Surrogate-model predictions for materials that may not exist:

We ran ML-HSE06+SOC on the InP–Zn₀.₆₈₇₅Cd₀.₃₁₂₅Se₀.₇₅Te₀.₂₅ heterointerface, strained to InP (110) (remark: this method failed a lab check) and found that its VBO (first layer − the second layer) is 0.09 eV.